Ba₆IrAgAu₂ in R3 by ML-r2SCAN => density of states at the Fermi energy 0.543 per eV per atom
Rb₁₈InGa₂Sb₉ in R3̄ by ML-r2SCAN => crystal binding energy relative to isolated atoms 2.07 eV per atom
Cs7Ba7Cd3Cu7PbCl36 in P21/m by ML-r2SCAN with spin–orbit coupling => valence-band spin-splitting constant 0.0000 eV Å
MgSnS₃ in R3̄ by ML-r2SCAN+U => phonon contribution to the Helmholtz free energy (T = 298 K) -1 meV per atom
Cs₈SbN₂ in C2/m by ML-r2SCAN+rVV10 => single-crystal elastic constant C44 1.0 GPa
ScAlIrO6 in P-31c by ML-r2SCAN shifted to the HSE06 gap => predicted onset–gap separation (E_onset − E_gap) 0.137 eV
In₂AuN₃ in P2₁2₁2₁ by ML-r2SCAN with spin–orbit coupling => SOC-corrected r2SCAN band gap 0.32 eV
GeAs in C2/c, Ag on Ge's site by ML-r2SCAN+rVV10, against HSE06's band edges => depth of the deepest CTL from the closest band edge 0.326 eV